Surrogate-model predictions for real and hypothetical materials (not simulated directly):

ML-r2SCAN+rVV10 gives hexagonal CdSe(10-10) on Ru(10-10) (remark: this method failed a lab check) a work of separation of 2.15 J/m2.
ML-r2SCAN+rVV10 gives Fd-3m C(111) on P-3c1 Mg4Nb2O9(0001) (remark: this method failed a lab check) a work of separation of 0.64 J/m2.
ML-r2SCAN+rVV10 predicts that Ru2Si(010) on AgAlO2(10-10) (remark: this method failed a lab check) has a work of separation of 1.58 J/m2.
ML-r2SCAN+rVV10 gives Na(110) on Ag2BaS2(0001) (remark: this method failed a lab check) a work of separation of 1.05 J/m2.
ML-r2SCAN+rVV10 predicts that Im-3m Mo(110) on F-43m ZnTe(110) (remark: this method failed a lab check) has a work of separation of 1.94 J/m2.
ML-r2SCAN+rVV10 gives MoSi2(110) on ScAs(100) (remark: this method failed a lab check) a work of separation of 1.82 J/m2.
ML-r2SCAN+rVV10 predicts that Y2BiO2(001) on LaRu2(111) (remark: this method failed a lab check) has a work of separation of 2.40 J/m2.
ML-r2SCAN+rVV10 predicts that TiSb2(101) on Ba4Sb2O(001) (remark: this method failed a lab check) has a work of separation of 0.78 J/m2.
ML-r2SCAN+rVV10 predicts that PtSi(011) on TiB2(0001) (remark: this method failed a lab check) has a work of separation of 4.17 J/m2.
ML-r2SCAN+rVV10 predicts that Hf(0001) on Rb2PtCl6(110) (remark: this method failed a lab check) has a work of separation of 2.14 J/m2.
ML-r2SCAN+rVV10 gives AlB2-type YSi2(10-10) on MgAg(100) (remark: this method failed a lab check) a work of separation of 1.96 J/m2.
ML-r2SCAN+rVV10 gives TlErS2(0001) on MgGeN2(010) (remark: this method failed a lab check) a work of separation of 0.28 J/m2.